Surrogate-model predictions

crystal & method & remark & W$_{sep}$ [J m-2] \\
\hline
NiAl(110)/C49-structured TiSi$_2$(111) & surrogate r²SCAN+rVV10 & this method has passed no lab check, and failed one on pairs that react & 2.46 \\
rhombohedral Ni$_3$C(01$\bar{1}$2)/face-centered cubic Th(100) junction & surrogate r²SCAN+rVV10 & - & 4.18 \\
Pnma YScO3(001) on P63/m Si3N4(10-10) & surrogate r²SCAN+rVV10 & - & 2.51 \\
Pm-3m HoTl(111) on F-43m CdTe(111)B & surrogate r²SCAN+rVV10 & this method failed a lab check: work of separation & 1.58 \\
orthorhombic CuSe$_2$(101)/cubic MgSe$_2$(100) junction & surrogate r²SCAN+rVV10 & this method failed a lab check: work of separation & 0.72 \\
bct In(110)/B2 NdHg(100) junction & surrogate r²SCAN+rVV10 & - & 2.2 \\
hexagonal Ta$_2$GaC(0001)/face-centered cubic Rh(111) junction & surrogate r²SCAN+rVV10 & - & 6.28 \\
orthorhombic GeSe(100)/hexagonal BaAgP(0001) junction & surrogate r²SCAN+rVV10 & - & 0.68 \\
cubic LuMg(111)/cubic Li$_2$Te(110) junction & surrogate r²SCAN+rVV10 & this method failed a lab check: work of separation & 0.94 \\
hexagonal WS$_2$(0001)/palmierite-type Ba$_3$P$_2$O$_8$(0001) junction & surrogate r²SCAN+rVV10 & - & 0.33 \\
tetragonal Ti$_4$O$_5$(100)/face-centered cubic Au(111) junction & surrogate r²SCAN+rVV10 & - & 2.36 \\
cubic RuAl(100)/hexagonal Si$_3$N$_4$(10$\bar{1}$0) junction & surrogate r²SCAN+rVV10 & this method failed a lab check: work of separation & 3.72 \\
orthorhombic Ag$_3$Sn(100)/tetragonal Zr$_2$Ni(110) junction & surrogate r²SCAN+rVV10 & - & 2.71 \\
trigonal HfTe$_2$(0001)/trigonal SiTe$_2$(0001) junction & surrogate r²SCAN+rVV10 & - & 0.36 \\
tetragonal Y$_2$BiO$_2$(103)/tetragonal Ti$_2$N(210) junction & surrogate r²SCAN+rVV10 & - & 2.24 \\
cubic Ti$_2$C(111)/face-centered cubic Ac(111) junction & surrogate r²SCAN+rVV10 & - & 2.62 \\
V(110) on Ti2N(101) (anti-rutile structure) & surrogate r²SCAN+rVV10 & this method has passed no lab check, and failed one on pairs that react & 3.98 \\
Im-3m Nb(110) on P4/nmm LaCuOS(102) & surrogate r²SCAN+rVV10 & this method failed a lab check: work of separation & 1.83 \\
Fm-3m ErSb(100) on Pm-3m NbO(100) & surrogate r²SCAN+rVV10 & - & 2.83 \\
orthorhombic Ag$_3$Sn(021)/D019 Ti$_3$Al(10$\bar{1}$0) junction & surrogate r²SCAN+rVV10 & - & 3.14 \\
hexagonal Co(10$\bar{1}$0)/cubic ZrMo$_2$(110) junction & surrogate r²SCAN+rVV10 & - & 4.41 \\
tetragonal Pt$_2$Si(101)/tetragonal Ti$_5$Si$_4$(100) junction & surrogate r²SCAN+rVV10 & - & 3.66 \\
monoclinic NbAs$_2$(001)/trigonal Sc$_2$C(01$\bar{1}$1) junction & surrogate r²SCAN+rVV10 & - & 2.94 \\
Pm-3m FeCo(110) on P-3m1 MgI2(0001) & surrogate r²SCAN+rVV10 & this method failed a lab check: work of separation & 0.4 \\